Within ML-HSE06+SOC, GaAs/Al0.9375Ga0.0625As0.3125P0.6875 on GaP(001) (remark: this method failed a lab check) is found to have a VBO (first layer relative to the second layer) of 1.02 eV.
Within ML-HSE06 hybrid DFT, the (013) surface of Al₂S₃ (aluminum sulfide) in Imm2, no. 44 (from the bulk band edges) is found to have an ionization energy of 6.90 eV.
Within ML-r2SCAN with HSE06 band edges, Mg2Y on Ge(111) (remark: this method failed a lab check) is found to have an n-type SBH of 0.41 eV.
Within ML-r2SCAN+rVV10, neutral V_Ca in calcium niobium copper selenide CaNb₃Cu₂Se₆ in R3m, no. 160 (under calcium-rich conditions) is found to have an E_f of 2.99 eV.
Li₅Si₂B₁₂ in P2₁/m, no. 11 was studied in ML-r2SCAN, quasi-harmonic to first order, where its αV/3 at 300 K (r2SCAN) equals 11.4 10⁻⁶/K.
Within ML-r2SCAN meta-GGA, the (30-1) surface of Zr4Pd9Al24 in P-1 is found to have a work function of 4.37 eV.
Within ML-r2SCAN with HSE06's shift, AlTaTiOx glass (Al:Ta:Ti = 48:37:15) (remark: a learned potential made the glass; this method failed a lab check) is found to have an estimated Tauc band gap of 4.44 eV.
1L-Bi₂Te₃ in contact with Sb(0001) was studied in ML-r2SCAN+rVV10, where its unrelaxed work of separation W_sep equals 0.29 J m⁻².
Within ML-r2SCAN+U, the (10-14) surface of NiZrO3 in R3c is found to have a surface energy σ of 1.61 J m⁻².
Within ML-r2SCAN+rVV10, amorphous Si57Ti37Ni6 oxynitride with 40% N (remark: a learned potential made the glass) is found to have a density (d) of 3.27 g/cm^3.
The (151) surface of HfNbB4 in Cmmm was studied in an ML model of the study of adsorption in HSE06 (starting from r2SCAN's structures), where its H adsorption energy (HSE06) equals -1.07 eV.
Al₅SbC₂O₆ in Cmm2, no. 35 (temp. 300 K) was studied in ML-r2SCAN meta-GGA, where its isotopically pure lattice thermal conductivity equals 27.1 W/(m·K).